Rough figures, taken from calculations and perturbed at random.

Next is diffusion of the In_Al-V_Al complex in corundum Al2O3 (R-3c, q = -3), where approximate r²SCAN puts the migration barrier (in all three dimensions) at about 2.41 eV.
Evaluating the migration barrier (in all three dimensions) for Mn migration by the vacancy mechanism in TiN (Fm-3m, rock-salt, on Ti's site, paired with a vacancy of Ti) with approximate r²SCAN gives about 3.4 eV.
Turning to interstitial Br diffusion in rutile SnO2 (P4_2/mnm, q = +1), the approximate r²SCAN migration barrier (along [0 0 1]) amounts to about 0.27 eV.
In the case of interstitial Si diffusion in rutile GeO2 (P4_2/mnm, q = +2) (remark: At the lowest form or the saddle a carrier is only weakly bound, and spreads over much of the supercell), the migration barrier (along [0 0 1]) from approximate HSE06 is 2.06 eV.
For interstitial As diffusion in anatase TiO2 (I4_1/amd, q = +5), we find the approximate r²SCAN migration barrier (in all three dimensions) to be 1.7 eV.
The migration barrier (in all three dimensions) that approximate r²SCAN assigns to interstitial Hf diffusion in bixbyite Sc2O3 (Ia-3, q = +2, unpaired electrons: 2) is 2.60 eV.
For Pd migration by the interstitial mechanism in Al2O3 (C2/m, θ-phase, charge +2), the migration barrier (along [0 1 0]) expected from approximate r²SCAN is about 1.35 eV.
Here the migration barrier (within the (0 0 1) plane) for Na migration by the interstitial mechanism in Al2O3 (R-3c, corundum, charge +1) is given by approximate r²SCAN as about 2.9 eV.
Approximate HSE06 | Cu migration by the vacancy mechanism in ZnSe (F-43m, zinc-blende, on Zn's site, paired with a vacancy of Zn, charge -3) (remark: The guest and the vacancy have formal charges of one sign, so they may repel, and be kept together only by the definition) | migration barrier (in all three dimensions) | about 1.2 eV
What does approximate r²SCAN give for the migration barrier (along [0 0 1]) of interstitial Fe diffusion in α-quartz SiO2 (P3_221, q = +2, unpaired electrons: 4)? about 0.11 eV.
At the approximate HSE06 level, the migration barrier (in all three dimensions) for interstitial In diffusion in rock-salt MgO (Fm-3m, q = +3) (remark: In r2SCAN a form with the displaced host atom further from the guest, or the host further rearranged, lies up to 0.9 eV below the lowest compact form) is 1.99 eV.
For interstitial W diffusion in bixbyite Sc2O3 (Ia-3, q = +2, unpaired electrons: 2), the migration barrier (in all three dimensions) at the approximate r²SCAN level of theory is 3.4 eV.
In the approximate HSE06 description of H migration by the interstitial mechanism in GaSb (F-43m, zinc-blende, charge -1), the migration barrier (in all three dimensions) is 0.45 eV.
If approximate HSE06 is used for interstitial B diffusion in zinc-blende ZnSe (F-43m, q = +1), the resulting migration barrier (in all three dimensions) is 0.5 eV.
With approximate HSE06, the migration barrier (along [0 1 0]) for interstitial Pt diffusion in ordered crystalline InGaZnO4 (P2/m, q = +2) is about 2.56 eV.
Q: What is the approximate HSE06 migration barrier (along [0 0 1]) for Co migration by the interstitial mechanism in Si2N2O (Cmc21, orthorhombic, charge 0, unpaired electrons: 1)? A: 0.39 eV.
What does approximate r²SCAN give for the migration barrier (in all three dimensions) of interstitial Ta diffusion in rhombohedral LaAlO3 (R-3c, q = +5) (remark: In r2SCAN a form with the displaced host atom further from the guest, or the host further rearranged, lies up to 0.7 eV below the lowest compact form)? about 3.90 eV.
